crystal & theory & remark & result \\
\hline
SrTi$_{0.75}$Ge$_{0.25}$O$_{3}$/AgTaO$_{3}$ heterojunction on SrTiO$_{3}$(001) & an ML model of a dielectric-dependent hybrid + SOC & this method failed a lab check & barrier height for electrons going from SrTi$_{0.75}$Ge$_{0.25}$O$_{3}$ to AgTaO$_{3}$ 0.1 eV \\
SrGeO$_{3}$/SrTiO$_{3}$ heterojunction on Ba$_{0.5}$Sr$_{0.5}$TiO$_{3}$(001) & an ML model of a dielectric-dependent hybrid + SOC & this method failed a lab check & barrier height for electrons going from SrGeO$_{3}$ to SrTiO$_{3}$ 1.4 eV \\
PbHfO$_{3}$/K$_{0.5}$Ag$_{0.5}$Ta$_{0.25}$Nb$_{0.75}$O$_{3}$ heterojunction on SrTiO$_{3}$(001) & an ML model of a dielectric-dependent hybrid + SOC & this method failed a lab check & barrier height for electrons going from PbHfO$_{3}$ to K$_{0.5}$Ag$_{0.5}$Ta$_{0.25}$Nb$_{0.75}$O$_{3}$ -0.9 eV \\
K$_{0.5}$Ag$_{0.5}$TaO$_{3}$/BaTiO$_{3}$ heterojunction on YLuO$_{3}$(001) & an ML model of a dielectric-dependent hybrid + SOC & this method failed a lab check & barrier height for electrons going from K$_{0.5}$Ag$_{0.5}$TaO$_{3}$ to BaTiO$_{3}$ -0.3 eV \\